Calculated results with some random noise added

[approximate DFT-HSE06] HfZrO4 [Pc], La on Zr's site next to a vacancy of O, an ordered alloy: (−/0) charge transition level above the VBM = 4.83 eV